Estimates, from a fitted model

Columns: ML-estimated thermal conductivity [W/(m K)]; ML-estimated incompressibility [GPa]
NdAg3As2S8 0.429, 36.6
NiAl2S4 4.49, 52
Zr3Se9SbBi 1.30, 39.1
K2AgSbBr6 (Fm-3m, cubic) 0.419, 21.3
Li3Cd2Si2As5 2.26, 55
ZnCr2Si2Se2S6 1.59, 58
ZrSn2Te2Se8S2 0.83, 28.9
TlTaSe2 5.0, 53
lithium chlorate (LiClO3) (P63, hexagonal) 1.70, 27.0
Te0.8S0.2 1.28, 19.8
As2MoS8 2.14, 13.8
Zr3Se4Cl 3.19, 53
GaAgSO 1.21, 68
Sc0.22Dy1.78Si2O7 3.53, 160
BaIn4Se7 0.56, 32.8
As0.8P0.2 4.69, 35.6